Please note that all values here are machine-learned estimates of the indicated method's results, not actual calculations or measurements. Some random noise has been added.

Checked the ML-predicted r2SCAN segregation energy per dopant atom for CoSi (FeSi type) on Si(110) with a substitutional Be atom at the interface (remark: an idealized interface) and got about -2.0 eV.
Q: What is the ML-predicted HSE06 neutral-pair binding energy for substitutional Zr on the Al site adjacent to the Te-on-O substitution in α-Al2O3? A: about 0.1 eV.
For one N atom in an interstitial position at the Si(110) face beneath a layer of CaSi (CrB type) (remark: an idealized interface), the ML-predicted r2SCAN solute segregation energy (energy with the dopant at its preferred interface site less that with it in the semiconductor) is -1.87 eV.
If you need the interface segregation energy (lowest-energy interface site minus semiconductor bulk site) for interstitial Au at the interface of Si(001) with an overlayer of Zr5Pb3 (remark: an idealized interface), ML-predicted r2SCAN gives -2.8 eV.
Question: For the Au(111)-on-Mo-ended rhombohedral MoB2-type MoB2(0001) interface carrying 9.1 atoms of Ti per square nanometre (remark: this method has passed no lab check, and failed one on pairs that react), what is the relaxed interfacial work of separation in ML-predicted r2SCAN+rVV10? Answer: 4.4 J/m2.
The ML-predicted HSE06 data give the binding energy (energy released when two neutral defects form a neutral pair) for Na substituting for Si next to B substituting for Si in silicon as 1.18 eV.
With exchange and correlation described by ML-predicted r2SCAN+rVV10, the relaxed film-substrate work of separation for the Pt(001)/Si2N2O(110) (sinoite structure) boundary decorated with H at a dose of 6.9e14 cm^-2 (remark: this method failed its lab check) is 1.84 J/m².
Based on ML-predicted r2SCAN, the work of separation (relaxed separated slabs minus the joined interface, per unit area, with the impurity on its preferred side) for an overlayer of In(101) on ZrO2(111) (baddeleyite structure) with N at a dose of 3.4e14 cm^-2 at the buried interface (remark: not checked against measurements) is estimated at 0.3 J/m².
For an interface holding Si impurities at 1.3e15 cm⁻² between Tl(0001) and anti-rutile-type Ti2N(110) (remark: not checked against measurements), the relaxed work of separation expected from ML-predicted r2SCAN is 0.8 J/m2.
For the relaxed separation work (lower of the values for leaving the impurity on the film or on the substrate) for a film of Cu(111) on In2O3(01-12) (corundum structure) with 1.1e15 atoms/cm² of B at the interface (remark: this method failed a lab check: a work of adhesion's change between two substrates), the ML-predicted r2SCAN+rVV10 value is about 2.3 J/m2.
The ML-predicted HSE06 data give the binding energy (drop in energy from two distant neutral defects to one neutral pair) for the Y-on-C substitution and the W-on-C substitution side by side in C (Fd-3m) as 2.9 eV.
In the case of Sn(100) in contact with W-ended CuAl2-type W2B(001) across an interface containing 13.5 atoms/nm² of S (remark: this method has passed no lab check, and failed one on pairs that react), the relaxed work of adhesion from ML-predicted r2SCAN+rVV10 is 0.6 J/m2.
Property: stepwise interstitial binding energy; system: silicon containing a single B interstitial attached to the vacancy-centred S2V cluster (remark: all defects neutral); ML-predicted HSE06 value: about 3.6 eV.
The defect binding energy (pair and separate parts all uncharged, positive means bound) that ML-predicted HSE06 assigns to a pair of adjacent defects in Ge comprising a single Zn atom replacing Ge and one Ba atom in place of a host Ge atom is about 2.1 eV.
Method: ML-predicted HSE06; property: neutral binding energy (referenced to the two isolated neutral defects, positive if pairing is favoured); structure: a vacant lattice site immediately neighbouring a substitutional Mn atom in silicon; value: 2.5 eV.
